Estimates only: a machine-learned model predicted what each named method would give, and no value below is a calculation or measurement. Some random noise has been added.

Here the film-substrate work of separation (including relaxation, with the impurity remaining on the surface where it is more stable) for the Fe(110)/TiN(001) (rock salt structure) interface with a sheet density of 1.1e15 N atoms per cm² (remark: not checked against measurements) is given by ML-predicted r2SCAN as about 1.3 J/m².
System: the Pt-on-Ge substitution and the W-on-Si substitution side by side in SiGe, ordered as zinc blende (the real alloy is random); functional: ML-predicted HSE06; neutral-pair binding energy: 0.75 eV.
Q: What is the ML-predicted r2SCAN+rVV10 relaxed work of separation (cost per unit area of detaching the film, with the impurity on the more favourable face) for an overlayer of Cu(111) on B-ended NbB2(0001) (aluminium diboride structure) with N at a coverage of 3/4 ML at the buried interface (remark: this method has passed no lab check, and failed one on pairs that react)? A: about 0.53 J/m².
Density functional theory with ML-predicted HSE06 puts the neutral complex binding energy for the 1NN complex of the Ba_Zn substitutional defect with a single O atom replacing S in zinc-blende ZnS at about 1.44 eV.
